Surrogate-model predictions

ML-estimated HSE06 gives the Se_F-Cu_i complex in CaF2 [Fm-3m] (remark: shallow levels aren't counted) a charge transition level (+3/+2) below the conduction band minimum of 7.07 eV.
ML-estimated HSE06 predicts that a vacancy of Hf next to interstitial Cu in monoclinic HfO2 [P21/c] (remark: shallow levels aren't counted) has a transition level below conduction band (-1/-2) of 3.79 eV.
ML-predicted HSE06 gives a nearest-neighbor pair of Sn at an Al site and a Ca_Al substitution in wurtzite AlN (remark: shallow levels aren't counted) a transition level below conduction band (0/-2) of 0.7 eV.
estimated HSE06 predicts that As substituting for Al paired with substitutional P on the O site at nearest-neighbour distance in alpha-Al2O3 [R-3c] (remark: shallow levels aren't counted) has an energy of the -1/-3 transition below the conduction band bottom of 1.46 eV.
estimated HSE06 predicts that Se on O's site next to W on Ti's site in rutile (TiO2) (remark: shallow levels aren't counted) has a E_C − ε(+2/+1) of 0.71 eV.